Estimated by a model fitted to DFT

Q: What does estimated HSE06 give for K at an interstitial site paired with N occupying one O site at nearest-neighbour distance in o-HfO2 in Pca21?
A: The binding energy when E_F lies at the conduction band's bottom is 0.11 eV.